BaSrMgAs$_2$ in Cmc2$_1$, T = 300 K by ML-r²SCAN+rVV10 => lattice thermal conductivity κ$_{pure}$ of isotopically pure material 2.4 W/m·K
Zn$_5$PoO$_4$(BO$_3$)$_2$ in P2/m, temperature: 300 by ML-r2SCAN => directionally averaged lattice thermal conductivity κ$_l$ at room temperature for a monoisotopic composition (Peierls–Boltzmann equation, r2SCAN) 2.6 W/m·K
K2HfSe3 in P21/m, at 300 K by ML-r²SCAN+rVV10 => lattice thermal conductivity κ$_{pure}$ of isotopically pure material 1.2 W/m·K
AgBiTe$_2$ in I$\bar{4}$2d, temperature: 300 by ML-r2SCAN => directionally averaged lattice thermal conductivity κ$_l$ at room temperature for a monoisotopic composition (Peierls–Boltzmann equation, r2SCAN) 0.5 W/m·K
Fr$_2$ZrTe$_3$O$_{12}$ in P1 by ML-r2SCAN => directionally averaged lattice thermal conductivity κ$_l$ at room temperature for a monoisotopic composition (Peierls–Boltzmann equation, r2SCAN) 3.1 W/m·K
Cs$_3$BaBiZrTe$_3$ in P2$_1$/c, temperature: 300 by ML-r2SCAN => directionally averaged lattice thermal conductivity κ$_l$ at room temperature for a monoisotopic composition (Peierls–Boltzmann equation, r2SCAN) 0.24 W/m·K
Ag$_6$MnTe$_4$ in P6$_3$mc, T = 300 K by ML-r²SCAN+rVV10 => lattice thermal conductivity κ$_{pure}$ of isotopically pure material 0.30 W/m·K
NbS$_3$ in P2$_1$/m, T = 300 K by ML-r²SCAN+rVV10 => lattice thermal conductivity κ$_{pure}$ of isotopically pure material 8 W/m·K
PrSi$_2$P$_6$ in Cmc2$_1$ by ML-r2SCAN => directionally averaged lattice thermal conductivity κ$_l$ at room temperature for a monoisotopic composition (Peierls–Boltzmann equation, r2SCAN) 6 W/m·K
ZnInAsW2Se3S2 in R3m, at 300 K by ML-r²SCAN+rVV10 => lattice thermal conductivity κ$_{pure}$ of isotopically pure material 15 W/m·K
Na$_2$Hf(PO$_4$)$_2$ in P$\bar{3}$, temperature: 300 by ML-r2SCAN => directionally averaged lattice thermal conductivity κ$_l$ at room temperature for a monoisotopic composition (Peierls–Boltzmann equation, r2SCAN) 1.2 W/m·K
MnIn$_3$O$_6$ in R$\bar{3}$, T = 300 K by ML-r²SCAN+U => lattice thermal conductivity κ$_{pure}$ of isotopically pure material 8 W/m·K
Cd(VO)2(PO4)2 in Fdd2, at 300 K by ML-r²SCAN+U => lattice thermal conductivity κ$_{pure}$ of isotopically pure material 2.6 W/m·K
FeVO$_4$ in P3$_1$21, T = 300 K by ML-r²SCAN+U => lattice thermal conductivity κ$_{pure}$ of isotopically pure material 1.7 W/m·K
ZnTm$_2$Se$_4$ in I$\bar{4}$, T = 300 K by ML-r²SCAN+rVV10 => lattice thermal conductivity κ$_{pure}$ of isotopically pure material 2.6 W/m·K
La$_2$BN$_3$ in Cmc2$_1$ by ML-r2SCAN => directionally averaged lattice thermal conductivity κ$_l$ at room temperature for a monoisotopic composition (Peierls–Boltzmann equation, r2SCAN) 4 W/m·K
SrSc$_2$TiS$_6$ in Pnma by ML-r²SCAN+rVV10 => directionally averaged lattice thermal conductivity κ$_l$ at room temperature for a monoisotopic composition (Peierls–Boltzmann equation, r2SCAN) 1.9 W/m·K
ZnV$_3$O$_7$ in P$\bar{1}$, T = 300 K by ML-r²SCAN+U => lattice thermal conductivity κ$_{pure}$ of isotopically pure material 2.5 W/m·K
Cs$_4$Mg$_2$GeSiTe$_8$ in P$\bar{4}$2m by ML-r²SCAN+rVV10 => directionally averaged lattice thermal conductivity κ$_l$ at room temperature for a monoisotopic composition (Peierls–Boltzmann equation, r2SCAN) 0.7 W/m·K
TmCuMo$_2$O$_8$ in C2/c by ML-r2SCAN => directionally averaged lattice thermal conductivity κ$_l$ at room temperature for a monoisotopic composition (Peierls–Boltzmann equation, r2SCAN) 2.4 W/m·K
CaNiV$_4$O$_{12}$ in C2/c, T = 300 K by ML-r²SCAN+U => lattice thermal conductivity κ$_{pure}$ of isotopically pure material 1.9 W/m·K
Ga$_2$TeS in Pnnm, T = 300 K by ML-r2SCAN => lattice thermal conductivity κ$_{pure}$ of isotopically pure material 7 W/m·K
BiZnInS4 in Imma, at 300 K by ML-r2SCAN => lattice thermal conductivity κ$_{pure}$ of isotopically pure material 2.6 W/m·K
SbI2Cl in P1 by ML-r2SCAN => directionally averaged lattice thermal conductivity κ$_l$ at room temperature for a monoisotopic composition (Peierls–Boltzmann equation, r2SCAN) 0.3 W/m·K